| Crystal | Symmetry | System | Method | Remark | Result |
|---|---|---|---|---|---|
| SnPr | Pm-3m | - | ML-r2SCAN | - | ΔHf -0.75 eV per atom |
| C8H18BrNO2MoZn | P-1 | - | ML-HSE06 | - | estimated electronic band gap 3.76 eV |
| In0.3125Ga0.6875As0.4375P0.5625/GaAs0.5625P0.4375 heterojunction on a (001) GaAs substrate | - | - | ML-HSE06+SOC | this method failed a lab check | valence band offset of In0.3125Ga0.6875As0.4375P0.5625 with respect to GaAs0.5625P0.4375 -0.08 eV |
| AgTiSi | Cmce | - | ML-r2SCAN | - | estimated electronic band gap 0.00 eV |
| Ni3Hf2Si (01-12) surface | R-3m | - | ML-r2SCAN | - | vacuum work function 4.13 eV |
| MoY2C2 | Pnma | - | ML-r2SCAN+rVV10 | - | shear modulus G 81 GPa |
| trigonal SnSe2(0001)/hexagonal Nb2AlC(0001) interface | - | - | ML-r2SCAN+rVV10 | this method failed a lab check | work of separation 3.37 J m-2 |
| TaSnBiO6 (30-31) surface | P-31c | - | ML-r2SCAN | - | ionisation energy 6.60 eV |
| elemental ruthenium (Ru) | P63/mmc | tungsten dissolved at low concentration | ML-r2SCAN | - | solution energy E_sol (elemental solute reference) -0.19 eV |
| W2In3Sc3BaN5 | P4/mmm | - | ML-HSE06 | - | estimated electronic band gap 0.00 eV |
| ZnTe(001) covered by YPd3 | - | - | ML-r2SCAN | - | specific interface energy γi 0.19 J m-2 |
| MoW on amorphous HfO2 | - | - | ML-r2SCAN | a learned potential made the glass; this method failed a lab check | WF_eff 3.85 eV |
| Nb6C3N2 | Ibca | - | ML-HSE06 | - | estimated electronic band gap 0.00 eV |
| Ti0.6Sc0.4O1.8/GaN | - | - | ML-r2SCAN with hybrid band edges | a learned potential made the glass; this method failed a lab check | conduction band offset (Ti0.6Sc0.4O1.8 relative to GaN) 0.90 eV |
| ZrLi3Cl7 | Cm | - | ML-r2SCAN+rVV10 | - | electron band mass 4.9 m_e |
| Ti6Zr4Lu2O23 | C2/c | - | ML-HSE06, on the structure from r2SCAN | - | electronic contribution to the relative permittivity at the HSE06 level 4.84 |
| Pt2La2Ca | Cm | - | ML-r2SCAN | - | unscreened plasma frequency 2.49 eV |
| GaTaTiC | P63mc | - | ML-PBEsol | - | electron-phonon resistivity at 300 K 18.6 μΩ·cm |
| BaSnRu8O12F6 | P2/m | (001) surface | ML-r2SCAN | - | surface energy γ 0.41 J m-2 |
| Sn8ZnCd3Ca4O24 | P-1 | - | ML-HSE06 | - | estimated electronic band gap 3.39 eV |
| Si(100) covered by YAu, with Sc segregation | - | - | ML-r2SCAN | - | specific interface energy γi 0.05 J m-2 |
| Pb4Au3YSc4 | I-42m | - | ML-r2SCAN | - | ΔHf -0.70 eV per atom |
| SiO2 with a W3Mo overlayer | - | - | ML-r2SCAN | a learned potential made the glass; this method failed a lab check | WF_eff 4.10 eV |
| PtNaAsS2 (201) surface | P21 | - | ML-r2SCAN | - | ionisation energy 4.90 eV |
| C17H15MnNO6 | C2/c | neutral H vacancy, H-rich chemical potentials | ML-r2SCAN+rVV10 | - | ΔEf 1.78 eV |
| lanthanum oxide bromide (LaOBr) | P4/nmm | O antisite on the Br site, growth conditions giving the lowest defect formation energy | ML-r2SCAN+rVV10 with HSE06 band edges | further charges may be stable | formation energy ΔEf with the Fermi level at the center of the bandgap 1.29 eV |
| Sr0.5Pb0.5TiO3/LaScO3 heterojunction on a (001) Sr0.5Pb0.5Zr0.5Sn0.5O3 substrate | - | - | an ML model of a dielectric-dependent hybrid+SOC | this method failed a lab check | valence band offset of Sr0.5Pb0.5TiO3 with respect to LaScO3 0.91 eV |
| B2Ge2Se5 (10-12) surface | P-3m1 | - | ML-r2SCAN | - | ionisation energy 5.05 eV |
| Y3Ge5 on β-Ga2O3(-201) | - | - | ML-r2SCAN with HSE06 band edges | this method failed a lab check | Schottky barrier to the conduction band -0.17 eV |
| 6H-SiC(000-1) covered by MgPd | - | - | ML-r2SCAN with HSE06 band edges | this method failed a lab check | Schottky barrier to the conduction band 1.44 eV |
| ZrO2 with a Tl3Ir overlayer | - | - | ML-r2SCAN | a learned potential made the glass | unrelaxed work of adhesion 0.33 J m-2 |
| NiHf4P6O24 (10-14) surface | R-3 | from the bulk band edges | ML-HSE06 | - | ionisation energy 8.65 eV |